Estimated by a model fitted to DFT

| Compound | Symmetry | System | Theory | Result |
|---|---|---|---|---|
| wurtzite AlN | - | Ti-Se pair (Ti_Al–Se_N) | ML-predicted HSE06 | binding energy (positive if they attract) (Se_N(+1) + Ti_Al(+1) → Se_N–Ti_Al(+2)) -0.43 eV |
| rhombohedral LaAlO₃ | - | Y-B pair (Y_Al–B_Al) | surrogate HSE06 | binding energy (positive if they attract) (Fermi level at the valence band's top) 0.39 eV |
| θ-Al₂O₃ | C2/m, no. 12 | Hf-Ca pair (Hf_Al–Ca_Al) | estimated HSE06 | binding energy (positive if they attract) (Fermi level at mid-gap) 0.64 eV |
| α-quartz SiO2 | P3221 | Sn on Si's site next to interstitial Fe | estimated HSE06 | binding energy (positive if they attract) (Sn_Si(0) + Fe_i(0) → Sn_Si–Fe_i(0)) 0.99 eV |
| zinc-blende ZnS | - | H-Re pair (Hᵢ–Re_Zn) | ML-HSE06 | binding energy (positive if they attract) (Re_Zn(+1) + H_i(+1) → Re_Zn–H_i(+2)) -0.21 eV |
| InGaZnO4 | P2/m | Hf on Zn's site next to Y on Ga's site, an ordered alloy | ML-HSE06 | binding energy (positive if they attract) (between neutral defects) 0.16 eV |
| monoclinic Ga₂O₃ | - | Mn-Li pair (Mnᵢ–Liᵢ) | surrogate HSE06 | binding energy (positive if they attract) (between neutral defects) 0.17 eV |
| wurtzite ZnO | - | Li-Cl pair (Liᵢ–Cl_O) | ML-HSE06 | binding energy (positive if they attract) (between neutral defects) -0.43 eV |